# Neural-network predictions for known or invented materials (not first-principles results)

ML-r2SCAN predicts that K2SbNbO6 in R3, No. 146 has a bulk elastic modulus of 68 GPa.
ML-HSE06 predicts that Ni3ZnO4 in Cmmm, No. 65 has a clamped-ion dielectric permittivity ε(∞) of 4.85.
ML-r2SCAN gives Be6B2S in Immm an intrinsic resistivity at 300 K of 21.2 uOhm cm.
ML-r2SCAN gives Sr3RhSn3(010) in Imm2, No. 44 an E_surf of 0.49 J/m².
ML-r²SCAN+rVV10 gives monolayer Bi2Se3 supported on Nb(110) a rigid work of separation of 5.31 J/m².
ML-r²SCAN+rVV10 predicts that AgMg(110) on La2SiO5(−101) (X1 oxyorthosilicate structure) (remark: this method failed a lab check) has an interfacial work of separation of 0.95 J/m².
an ML model of the study of adsorption in HSE06+D4 (starting from r²SCAN's structures) gives Y2MgV24Ga6Ni4(101) in P-4m2, No. 115 a ΔE_ads of N (HSE06-D4) of -2.99 eV.
ML-r2SCAN predicts that Nd28C2O41 in P3 has an effective mass of a hole (m*h) of 16.9 m0.
ML-r2SCAN predicts that LiMg4CoF12(010) in P21212, No. 18 has an E_surf of 0.77 J/m².
ML-r2SCAN predicts that YIr4CuSn2 in R-3m, No. 166 has a shear modulus of 55 GPa.
ML-r²SCAN with HSE06 band edges gives Nb4N5 on InGaAs2(001) (remark: this method failed a lab check) an n-SBH of 0.03 eV.
ML-r2SCAN predicts that NiAlSe2(110) in Fm-3m, No. 225 has an Ead of H using r²SCAN of -0.25 eV.
ML-r²SCAN+D3 gives a-SiSbSe (atomic ratio Si:Sb:Se = 4:22:74) (remark: a learned potential made the glass) a predicted Eg excluding tail states of 1.13 eV.
ML-r²SCAN+rVV10 gives the Re3Se4Cl homobilayer (remark: this method failed a lab check) a work of adhesion of 0.339 J/m².
ML-r2SCAN predicts that FeNb on a-HfSiO4 (remark: a learned potential made the glass; this method failed a lab check) has an effective workfunction Φ_eff of 4.05 eV.
ML-r²SCAN+rVV10 predicts that amorphous Zn24Ag22As54 (remark: a learned potential made the glass) has a mass per unit volume of 6.43 g cm⁻³.
ML-r²SCAN+rVV10, quasi-harmonic to first order predicts that Li2BeF4 in Fd-3m, No. 227 has an average linear CTE at 300 K (r2SCAN) of 23.6 ppm/°C.
ML-r²SCAN+rVV10 predicts that amorphous Sn45Zn29Sb17Ga9 oxide (remark: a learned potential made the glass) has a Young's modulus of 116 GPa.
ML-r2SCAN predicts that NaGaSi in I41md, No. 109 has a Drude plasma frequency of 2.59 eV.
ML-r²SCAN+rVV10 gives bilayer Hf3Se2 (remark: this method failed a lab check) a work of adhesion of 0.502 J/m².
ML-r2SCAN predicts that SrY2Si6Sn3 in Pmmn has a Drude plasma frequency of 3.98 eV.
ML-HSE06 with spin–orbit coupling gives the InxAl1−xAs (x = 0.3125)–AlxGa1−xAs (x = 0.4375) heterointerface, strained to GaP (110) (remark: this method failed a lab check) a hole barrier from the first layer into the second layer of 0.05 eV.
ML-HSE06 with spin–orbit coupling gives the In0.1875Al0.1875Ga0.625As–Si0.6875Ge0.1875Sn0.125 heterointerface, strained to GaAs (001) (remark: this method failed a lab check) a hole barrier from the first layer into the second layer of -0.23 eV.
ML-r²SCAN+rVV10 with HSE06 band edges predicts that tetragonal PrOBr(001) deposited on cubic AlP(110) (remark: 4f levels left out) has a hole barrier from the film into the substrate of -1.55 eV.